compound & space group & system & theory & remark & ionization potential [eV] \\
\hline
Sr$_{3}$Ti$_{2}$GeO$_{9}$ & P$\bar{1}$ & (1 1 0) facet, from the bulk band edges & ML-r2SCAN meta-GGA & - & 6.40 \\
K$_{3}$Ag$_{2}$IrF$_{13}$ & P$\bar{1}$ & (1 0 1) facet, from the bulk band edges & ML-r2SCAN meta-GGA & - & 7.32 \\
CdTa2O6 & C2 & (001) surface, from the bulk band edges & ML-r2SCAN meta-GGA & - & 7.08 \\
MnH12C16O9 & P63mc & (10-11) surface, from the bulk band edges & ML-r2SCAN+rVV10 & - & 5.35 \\
ZnScAlO$_{4}$ & Cmcm & (0 1 0) facet, from the bulk band edges & ML-r2SCAN meta-GGA & - & 7.85 \\
Cs$_{3}$RbTe$_{2}$O$_{8}$ & P$\bar{3}$m1 & (01$\bar{1}$1) facet, from the bulk band edges & ML-r2SCAN meta-GGA & - & 5.77 \\
Bi3NbS7 & P-1 & (010) surface, from the bulk band edges & ML-r2SCAN meta-GGA & - & 5.66 \\
LaNd$_{2}$Sc$_{2}$NiO$_{9}$ & Cc & (0 1 0) facet, from the bulk band edges & ML-r2SCAN meta-GGA & 4f levels left out & 5.35 \\